Surrogate-model predictions for possibly hypothetical materials (not first-principles results):

InSnS$_3$ (R$\bar{3}$) by ML-r2SCAN+rVV10 => predicted VBM–CBM gap 0.65 eV